crystal, method, φBn [eV]
Pd(111)/baddeleyite-structured HfO2(001), ML-r²SCAN+rVV10 with HSE06 band edges, 2.29
Pt(111) on C(001) (diamond structure), ML-r²SCAN+rVV10 with HSE06 band edges, 4.47